In<sub>0.5</sub>Al<sub>0.375</sub>Ga<sub>0.125</sub>P/In<sub>0.5</sub>Ga<sub>0.5</sub>As<sub>0.1875</sub>P<sub>0.8125</sub> heterostructure, pseudomorphic on GaAs(001) | ML-HSE06+SOC (remark: this method failed a lab check) | band offset VBM(first layer) − VBM(second layer) -0.35 eV
GaAs/GaP heterostructure, pseudomorphic on GaAs(001) | ML-HSE06+SOC (remark: this method failed a lab check) | band offset VBM(first layer) − VBM(second layer) 0.28 eV